Estimated by a model fitted to DFT

Within surrogate r2SCAN+rVV10, P63/mmc Ru(10-10) with a Fm-3m ThP(100) overlayer is found to have an interface separation energy of 3.97 J m-2.
Within surrogate r2SCAN+rVV10, Fm-3m ScSe(100) with a Fm-3m Co(100) overlayer is found to have an interface separation energy of 2.06 J m-2.
Within surrogate r2SCAN+rVV10, P63/mmc Ti2AlC(0001) on P4/mmm NbRu(101) is found to have an interface separation energy of 4.88 J m-2.
Within surrogate r2SCAN+rVV10, Pnma SrCO3(100) with a Pnma Ni3B(010) overlayer (remark: this method failed a lab check: work of separation) is found to have an interface separation energy of 1.19 J m-2.
the Os(0001)/rutile-structured RuO2(110) interface was studied in surrogate r2SCAN+rVV10 (remark: this method has passed no lab check, and failed one on pairs that react), where its work of interfacial separation per unit area equals 2.5 J m-2.
I41/amd Sn(110) on R-3m LiPb(11-20) was studied in surrogate r2SCAN+rVV10, where its interface separation energy equals 0.89 J m-2.
Within surrogate r2SCAN+rVV10, Pmn21 Te2SO7(010) with a P4/nmm SrHCl(001) overlayer is found to have an interface separation energy of 0.19 J m-2.
Cmcm LaRh(001) on P63/mmc Sr(10-11) was studied in surrogate r2SCAN+rVV10, where its interface separation energy equals 1.34 J m-2.